Q: What does ML-r2SCAN+rVV10 give for the (100) surface of Cs2KAl3Se6 (Cmcm)?
A: The IP is 4.78 eV.